All results below come from a machine-learned surrogate that estimates what the named method would give; none is a calculation or measurement. Some random noise has been added.

With the ML-predicted r2SCAN functional, the interfacial segregation energy (energy at the preferred interface site, taking the semiconductor interior as zero) for substitutional Sb placed at the amorphous Si0.6Ca0.4O1.16N0.29-on-SiGe(001) interface (remark: an idealized interface; a learned potential made the glass) works out to about -0.6 eV.
Our ML-predicted HSE06 estimate of the defect-pair binding energy for a complex of Co substituting for Si and one vanadium atom in an interstitial position at nearest-neighbour separation in SiGe, ordered as zinc blende (the real alloy is random) (remark: all defects neutral) is 2.6 eV.
[ML-predicted r2SCAN] The interface segregation energy (lowest-energy interface site minus semiconductor bulk site) for interstitial Sc located at the Si(110)/NbPt2 boundary (remark: an idealized interface) is -2.8 eV.
With exchange and correlation described by ML-predicted r2SCAN, the dopant segregation energy for As occupying one Si site at the interface between Cr and SiGe(001) (remark: an idealized interface) is -0.7 eV.
Property: relaxed work of separation (impurity left on the energetically preferred surface); system: the Ru(0001)/Sr-ended SrSnO3(010) (orthorhombic perovskite structure) stack with a sheet density of 1.1e15 Cr atoms per cm² between the layers (remark: this method failed a lab check: a work of adhesion's change between two substrates); ML-predicted r2SCAN+rVV10 value: 1.9 J/m2.
If ML-predicted HSE06 is used for a vacancy with four In on neighbouring lattice sites in Si (Fd-3m) after capturing the Cl_i defect, the resulting capture energy (drop in energy on adding one neutral interstitial to the neutral cluster) is 3.9 eV.
The table lists the ML-predicted r2SCAN segregation energy (final minus initial energy as the dopant leaves the semiconductor interior for the best interface site) for substitutional In in the interfacial region of HfGe2/Ge(001) (remark: an idealized interface) as -0.6 eV.
The table lists the ML-predicted r2SCAN bulk-to-interface segregation energy for an extra Na atom between lattice sites sitting between the GdSi2 (ThSi2 type) film and the Ge(001) surface (remark: an idealized interface) as -1.17 eV.
